Values estimated by a neural network for real and hypothetical materials:

| Crystal | Symmetry | Theory | Remark | Result |
|---|---|---|---|---|
| Y2AlV5Cu7Pd | P-4m2, No. 115 | ML-r2SCAN | - | plasma frequency 2.08 eV |
| indium-lithium-antimony-selenium glass (13 at.% In, 9 at.% Li, 65 at.% Sb and 13 at.% Se) | - | ML-r2SCAN+rVV10 | a learned potential made the glass | formation energy -0.11 eV atom⁻¹ |
| tin-germanium-selenium-sulfur glass (9 at.% Sn, 31 at.% Ge, 43 at.% Se and 17 at.% S) | - | ML-r2SCAN with HSE06's shift | a learned potential made the glass; this method failed a lab check | estimated Tauc gap 1.35 eV |
| Y2RuFe3 | Imm2, No. 44 | ML-r2SCAN | - | plasma frequency 2.40 eV |
| Zr4Fe7Si2In2 | Immm, No. 71 | ML-PBEsol | - | shear modulus of elasticity 79 GPa |
| GdYO3(01-12) slab | R-3, No. 148 | ML-r2SCAN | - | ionization energy 4.63 eV |
| amorphous As31Te58S11 | - | ML-HSE06 | a learned potential made the glass | estimated band gap (tail states excluded) 1.39 eV |
| BaMo3S10 | P21/c, No. 14 | ML-r2SCANh | - | formation energy -0.94 eV atom⁻¹ |
| Sc2Co3FeP4 | P-4m2, No. 115 | ML-r2SCAN | - | K0 178 GPa |
| Nb3Se2S2O2 | C2/m, No. 12 | ML-r2SCAN+rVV10 | - | shear modulus of elasticity 30.5 GPa |
| Y2Ge9 | Pmmn, No. 59 | ML-r2SCAN | - | estimated bandgap energy 0.00 eV |
| Sc5Si3/AlAs(001) metal-semiconductor junction | - | ML-r2SCAN | - | specific interfacial energy -0.02 J m-2 |
| α-cristobalite-type SiO2(001) with a Pt(111) overlayer | - | ML-r2SCAN+rVV10 with HSE06 band edges | - | n-SBH 4.06 eV |
| LaWMoSi2C | Pmmm, No. 47 | ML-r2SCAN | - | shear modulus of elasticity 108 GPa |
| Pb(111) on Si3N4(10−10) (α-silicon nitride structure) | - | ML-r2SCAN+rVV10 | this method failed a lab check | interface separation energy 1.18 J m-2 |
| film of cubic ZrMo2(110) on cubic SrTiO3(100) | - | ML-r2SCAN+rVV10 with HSE06 band edges | this method failed a lab check | n-SBH 0.22 eV |